Crystal	Functional	Remark	Result
LiCl(100) [Fm-3m]/CuAlO2(01-12) [R-3m]	ML-r2SCAN+rVV10	this method failed a lab check	work of separation per unit area 0.48 J/m^2
amorphous Ir0.8Si0.2O1.37N0.15 on 4H-SiC	ML-r2SCAN with hybrid band edges	a learned potential made the glass; this method failed a lab check	electron barrier height 0.36 eV